Formula	Space group	Method	Result
ordered CoSn0.5Ge0.5	P21/c, #14	ML-DFT (r2SCAN)	real permittivity ε′ at 633 nm 3.1
Li2LuO2F	Pmmn, #59	ML-r2SCAN + SOC	linear spin-splitting coefficient of the conduction band 0.0000 eV Å